According to ML-DFT (r2SCAN), ordered BaAg$_{2}$Zn$_{1.5}$Mg$_{0.5}$ (P$\bar{4}$m2) has a wavelength of the reflectance dip of 605 nm. According to ML-DFT (r2SCAN), ScPd$_{3}$Co$_{4}$ (P6$_{3}$/m) has a wavelength of the reflectance dip of 507 nm. According to ML-DFT (r2SCAN), Sr$_{2}$Cu$_{6}$AgGe$_{6}$Au$_{3}$ (P$\bar{4}$m2) has a wavelength of the reflectance dip of 476 nm. At the ML-DFT (r2SCAN) level, Sr3Ga4CuNi15Pt2 (P-62m) shows a wavelength of the reflectance dip of 488 nm. According to ML-DFT (r2SCAN), O$_{2}$Y$_{4}$AgGe$_{3}$ (P$\bar{4}$m2) has a wavelength of the reflectance dip of 556 nm. At the ML-DFT (r2SCAN) level, BaAl$_{3}$Pd (Pm$\bar{3}$m) shows a wavelength of the reflectance dip of 546 nm. According to ML-DFT (r2SCAN), Np$_{4}$ZnCu$_{2}$Ag (R$\bar{3}$m) has a wavelength of the reflectance dip of 472 nm. According to ML-r2SCAN+rVV10, Ca$_{4}$La$_{2}$AlSbP$_{2}$ (Immm) has a wavelength of the reflectance dip of 535 nm. At the ML-r2SCAN+rVV10 level, ordered Sr$_{0.5}$Ca$_{0.5}$In$_{3}$Sb$_{3}$ (R3m) shows a wavelength of the reflectance dip of 555 nm. At the ML-DFT (r2SCAN) level, InSi$_{5}$ (Cmmm) shows a wavelength of the reflectance dip of 580 nm. According to ML-DFT (r2SCAN), Cr2Rh (I4/mmm) has a wavelength of the reflectance dip of 462 nm. According to ML-DFT (r2SCAN), Y2Tc3Ir (P63/mmc) has a wavelength of the reflectance dip of 460 nm.